Surrogate-model predictions

I4/mmm Sr$_3$Ti$_2$O$_7$(001)/R3m BaTiO$_3$(11$\bar{2}$0) junction by surrogate r2SCAN+rVV10 -> work of separation 0.8 J/m²
Cmcm SnSe(010)/P$\bar{3}$m1 CaMg$_2$As$_2$(10$\bar{1}$1) junction by surrogate r2SCAN+rVV10 -> work of separation 0.6 J/m²
Pm$\bar{3}$m YAg(110)/I4$_1$/a BaMoO$_4$(101) junction by surrogate r2SCAN+rVV10 (remark: this method failed a lab check: work of separation) -> work of separation 1.3 J/m²
P6$_3$/mmc Tm(10$\bar{1}$0)/Fm$\bar{3}$m LaMg$_3$(111) junction by surrogate r2SCAN+rVV10 -> work of separation 1.8 J/m²